Estimates, from a fitted model

For each compound: ML-estimated ionization potential [electron volts]; ML-estimated low-frequency dielectric constant; ML-estimated Debye temperature [K]; ML-estimated band gap [electron-volts]
CsNi$_{3}$I$_{7}$ (cesium nickel iodide): 5.3 6.7 110 1.81
H$_{9}$PbC$_{5}$Br$_{3}$N$_{6}$: 7.1 7.1 190 3.34
CrSiSe3: 5.6 11.5 260 1.13
iridium(IV) iodide [#65]: 5.7 6.4 110 1.29
ZnGeAsP: 5.6 12.7 360 1.74
In$_{0.99}$Ga$_{0.01}$Se (indium gallium selenide): 5.8 10.0 170 1.31
PCSO: 7.0 4.92 210 3.42
BaPAuF: 3.9 18.3 210 1.05
CsCa$_{0.98}$Tm$_{0.02}$Cl$_{0.77}$Br$_{2.23}$: 7.1 8.0 170 6.81
Cs$_{2}$RbTiCl$_{6}$ (cesium rubidium titanium chloride) [#225]: 3.9 6.6 160 2.14
Zn$_{1.3}$Sn$_{0.7}$C$_{2}$ (zinc tin carbide): 5.3 14.3 370 1.98